Estimates, from a fitted model

# ML-estimated phonon thermal conductivity [W/(m K)]; ML-estimated total thermal conductivity [W/m·K]; ML-estimated volume per atom [Å³/atom]; ML-estimated θ_D [K]; ML-estimated Young's modulus [GPa]
LiSb$_{2}$Mn | 2.42 9.4 21.8 230 60
In$_{0.36}$Fe$_{0.64}$Sb | 2.04 8.4 21.3 276 110
CoSi$_{0.9}$Ge$_{0.1}$ | 6.8 4.89 11.29 587 280
Sn$_{2}$CaAs$_{2}$ | 2.57 2.17 25.8 247 76
Eu$_{2}$BaSb$_{2}$ | 1.32 1.54 38.0 182 53
Cu$_{2}$SnTe$_{2}$ | 1.23 3.60 23.5 191 53
Nd$_{0.85}$Ga$_{0.12}$Fe$_{4}$Sb$_{11.88}$ | 1.18 1.54 22.2 302 130
Bi$_{2}$OsTe | 1.53 1.76 26.6 141 65
Ti0.6438S0.2262FeSb | 5.2 4.19 17.09 342 160
BiSe3Si | 1.28 1.04 26.8 189 41
SnRhLu | 3.34 11.7 20.0 253 130
Ag$_{6}$Ca$_{3}$Sb$_{4}$ | 0.65 11.5 23.2 185 51
VGeTe$_{3}$ (R$\bar{3}$) | 2.03 1.49 27.1 195 45
TaAlSe$_{4}$ (I4$_{1}$/acd) | 2.22 1.57 24.0 208 52
Mg$_{3}$K$_{2}$Se$_{4}$ (Ibam) | 1.66 1.57 27.4 233 36
Al$_{18}$Ti$_{2}$Cd$_{3}$ | 2.91 20.9 17.50 397 110
Al$_{0.28}$In$_{0.72}$CuTe$_{2}$ | 3.69 2.52 28.8 202 54
ZnTi(SSb)2 | 2.47 1.44 20.8 298 90
EuCa2Sb2 | 2.12 2.62 33.6 224 59
Al3Ir (P42/mnm) | 2.86 6.4 15.42 398 190
NiSb$_{2}$Te | 2.63 18.0 23.4 217 80
VAs$_{2}$Se$_{4}$ | 1.49 1.23 23.3 186 40
Zr$_{0.16}$Ti$_{0.84}$Al$_{3}$ | 12.2 36.6 16.10 633 200
Cu$_{9}$Mn$_{3}$Dy$_{2}$As$_{7}$ (P$\bar{6}$) | 1.58 2.19 15.76 268 100
AlCa$_{3}$Sb$_{3}$ (Cmce) | 1.42 1.52 29.5 252 59
GeBi$_{3}$SbSe$_{7}$ | 0.61 0.62 27.0 182 52
Eu$_{0.3}$Ca$_{0.7}$NaAs | 1.31 1.72 25.8 276 61
Fe$_{2}$Mn$_{4}$BaSb$_{10}$ | 1.50 1.66 22.8 259 100
Zn$_{3}$Cs$_{2}$P$_{4}$O$_{14}$ | 1.44 1.63 16.06 291 46
Cu$_{0.01}$Bi$_{2}$Te$_{2.79}$Se$_{0.21}$ | 0.77 1.03 33.3 159 48